These calculated values have been blurred a little, so none is exact.

For the barrier height for holes going from Hg₀.₁₈₇₅Zn₀.₈₁₂₅Se to ZnSe of the HgₓZn₁₋ₓSe (x = 0.1875)/ZnSe heterojunction grown on GaAs(001), approximate HSE06 with spin–orbit coupling yields about 0.3 eV.
Approximate dielectric-dependent hybrid with spin–orbit coupling barrier height for holes going from LaAlO₃ to LaGaO₃ for the LaAlO₃/LaGaO₃ heterojunction grown on LaGaO₃(001): 0.16 eV.
Density functional theory with approximate HSE puts the binding energy of the complex (positive if bound) for Fermi level at the host's own trapped hole's level for the Cl_O–Si_Zr pair in baddeleyite (O₂Zr) (remark: Cl_O–Si_Zr(+5) can rearrange into a lower defect; Cl_O–Si_Zr(+5) may not be converged; the host may rearrange around Cl_O–Si_Zr(+5); the host may rearrange around Cl_O(+3)) at 1.0 eV.
Approximate HSE puts the binding energy of the complex (positive if bound) for neutral defects for Mg on Ga's site next to Zn on Ga's site in β-Ga2O3 (C2/m) at 0.55 eV.
Question: For Ba0.5Sr0.5TiO3/NaNb0.75Sb0.25O3 on PbGeO3(001) (remark: this method failed a lab check: barrier for electrons), what is the barrier height for electrons going from Ba₀.₅Sr₀.₅TiO₃ to NaNb₀.₇₅Sb₀.₂₅O₃ in approximate dielectric-dependent hybrid with spin–orbit coupling? Answer: about -0.2 eV.
The approximate dielectric-dependent hybrid with spin–orbit coupling functional places the barrier height for holes going from BaTi₀.₅Ge₀.₅O₃ to LaGa₀.₅In₀.₅O₃ for BaTi0.5Ge0.5O3/LaGa0.5In0.5O3 on LaScO3(001) at 0.40 eV.
According to approximate HSE, the metastable donor ionization energy (1+/0) for the Ga_Zr–v_O pair in monoclinic O₂Zr (P2₁/c, #14) equals 0.4 eV.
Estimated migration barrier for 3D diffusion for the nickel–vacancy pair moving on the calcium sublattice in fluorite-type CaF₂ (charge state -2, unpaired electrons: 2) (approximate HSE): about 2.01 eV.
